Y₆NiBr₁₀ (space group P1̄, triclinic), neutral missing Br atom by ML-HSEsol -> net moment change per monovacancy (ΔM_vac) 0.881 μ_B
Sr₂Pd₄InGa (space group I4/mmm, tetragonal) by ML-DFT (r2SCAN) -> lowest plasmon energy 10.2 eV
Ba₂ZnF₆ (space group I4/mmm, tetragonal), O at the F position, Δμ at the growth limit of lowest defect ΔHf by ML-r²SCAN with HSE06 band edges (remark: further charges may be stable) -> defect formation energy of the 0 charge state for EF at the valence band edge 1.93 eV
ScPd₆Bi (space group P4/mmm, tetragonal) by ML-DFT (r2SCAN) -> reflectivity (450 nm) 60.7 %
MnRu₄Al₅ (space group P4/mmm, tetragonal) by ML-DFT (r2SCAN) -> solar absorptance of an opaque sample 40.3 %
CsRuSiS₄ (space group P2₁, monoclinic) by ML-r²SCAN+rVV10 and r²SCAN -> averaged LO-phonon energy ELO 21.8 meV
NaCeNiS3 (space group Cmcm) by ML-DFT (r2SCAN) -> interband ε2 at 5 eV 4.71
U6AlTa (space group Pm-3) by ML-DFT (r2SCAN) -> volume-normalised absorption cross-section of a small spherical particle in water over 400–700 nm 9.3 μm²/μm³
Fr₂LiSbBr₆ (space group Fm3̄m, cubic) by ML-r²SCAN+rVV10 -> estimated minimum direct band gap 3.03 eV
Zn₂Ag₃Sn₁₅Au₁₀ (space group Cmmm, orthorhombic) by ML-DFT (r2SCAN) -> interband ε2 at 0.75 eV 82
Sc₄InN₃ (space group P6₃/mmc, hexagonal) by ML-DFT (r2SCAN) -> vibrational contribution to the free energy at 298 K 34 meV atom⁻¹
Ca4Ta2O9 (space group P-3c1), at 300 K by ML-DFT (r2SCAN) -> median lifetime of heat-carrying phonons 13.9 ps